Estimated by a model fitted to DFT

the SrPd5(10-10) [P6/mmm]/RbCaF3(100) [Pm-3m] interface was studied in estimated r2SCAN+rVV10 (remark: this method failed a lab check: work of separation), where its work of separation equals 0.7 J/m².
Within estimated r2SCAN+rVV10, the Ag2ZnSnS4(001) [I-42m]/K3AuO(100) [Pm-3m] interface is found to have a work of separation of 0.88 J/m².
Within estimated r2SCAN+rVV10, Pmmn CuTe(001) on P6422 TaSi2(10-11) is found to have a work of separation of 0.95 J/m².
Within estimated r2SCAN+rVV10, the PtGe2(110) [Pnnm]/CdSnP2(110) [I-42d] interface (remark: this method failed a lab check: work of separation) is found to have a work of separation of 0.93 J/m².
Within estimated r2SCAN+rVV10, R-3m Ti5Al2C3(0001) on Fm-3m Au(110) is found to have a work of separation of 3.98 J/m².
the InTe(110) [Fm-3m]/BaCu2Se2(001) [Pnma] interface was studied in estimated r2SCAN+rVV10 (remark: this method failed a lab check: work of separation), where its work of separation equals 1.11 J/m².
Within estimated r2SCAN+rVV10, the MoP2(111) [Cmc21]/La2O3(0001) [P-3m1] interface (remark: this method failed a lab check: work of separation) is found to have a work of separation of 1.08 J/m².
the Nb3Se4(10-10) [P63/m]/La2O3(0001) [P-3m1] interface was studied in estimated r2SCAN+rVV10 (remark: this method failed a lab check: work of separation), where its work of separation equals 1.16 J/m².
Within estimated r2SCAN+rVV10, the Pt2Si3(0001) [P63/mmc]/CrO2(101) [P42/mnm] interface is found to have a work of separation of 2.41 J/m².
the YP(100) [Fm-3m]/ZrRh3(100) [Pm-3m] interface was studied in estimated r2SCAN+rVV10, where its work of separation equals 3.99 J/m².
Fm-3m Ni(100) on Cmcm FeAl6(111) was studied in estimated r2SCAN+rVV10, where its work of separation equals 4.44 J/m².
Pnma LaGaO3(100) on P63/mmc WS2(0001) was studied in estimated r2SCAN+rVV10, where its work of separation equals 0.39 J/m².
C2/m Nb2Se(100) on Fm-3m Ni(111) was studied in estimated r2SCAN+rVV10, where its work of separation equals 3.08 J/m².
Within estimated r2SCAN+rVV10, the IrO2(100) [P42/mnm]/WC(10-10) [P-6m2] interface is found to have a work of separation of 2.73 J/m².
the RhTe(10-10) [P63/mmc]/Si(110) [Fd-3m] interface was studied in estimated r2SCAN+rVV10 (remark: this method failed a lab check: work of separation), where its work of separation equals 2.34 J/m².
the BaSrTi2O6(100) [I4mm] [perovskite (110)]/LaTaO4(100) [P21/c] interface was studied in estimated r2SCAN+rVV10, where its work of separation equals 1.31 J/m².